These calculated values have been blurred a little, so none is exact.

This section concerns the (O_P–Mg_Ga) defect complex in cubic gallium phosphide, whose pairing energy for Fermi energy at mid-gap (energy cost of separating the pair) in approximate HSE is 1.36 eV.
Approximate HSE | the (N_O–C_N) defect complex in disilicon dinitride oxide (Cmc21) | pairing energy for (C_N–N_O)′ from C_N^× + N_O′ (energy cost of separating the pair) | -0.16 eV
Question: For the (Zn_Ga–Te_As) defect complex in CuAu-I ordered In0.5Ga0.5As (P-4m2, atomically ordered alloy), what is the pairing energy for (Te_As–Zn_Ga)^× from Te_As^• + Zn_Ga′ (energy cost of separating the pair) in approximate HSE? Answer: 0.8 eV.
With the approximate r²SCAN functional, the pairing energy for (Ca_Al–v_N)′ from Ca_Al′ + v_N^× (energy cost of separating the pair) for the (v_N–Ca_Al) defect complex in wurtzite aluminum nitride (P63mc) works out to about 1.26 eV.
Evaluating the pairing energy for (Li_Zn–N_O)′ from Li_Zn′ + N_O^× (energy cost of separating the pair) for Li on Zn's site next to N on O's site in wurtzite ZnO (P63mc) (remark: Li_Zn probably holds its hole too weakly here) with approximate r²SCAN gives -0.60 eV.
The approximate r²SCAN result for the pairing energy for (P_Te–v_Te)′ from P_Te′ + v_Te^× (energy cost of separating the pair) of the (v_Te–P_Te) defect complex in cubic cadmium telluride (remark: the host may rearrange around P_Te–v_Te(-1)) is about 0.13 eV.
Density functional theory with approximate HSE puts the pairing energy for Fermi energy at mid-gap (energy cost of separating the pair) for the (H_i–C_As) defect complex in CuAu-I ordered In0.5Ga0.5As (P-4m2, atomically ordered alloy) at about 1.4 eV.
The table lists the approximate PBE0 pairing energy for (Sn_Ga–v_Ga)′′ from Sn_Ga^• + v_Ga′′′ (energy cost of separating the pair) for the (v_Ga–Sn_Ga) defect complex in IGZO (P2/m, atomically ordered alloy) (remark: v_Ga can rearrange into a lower defect) as 1.58 eV.
With approximate HSE, the pairing energy for Fermi energy at mid-gap (energy cost of separating the pair) for the (H_i–Au_Si) defect complex in diamond cubic silicon (Fd-3m) is about 0.72 eV.
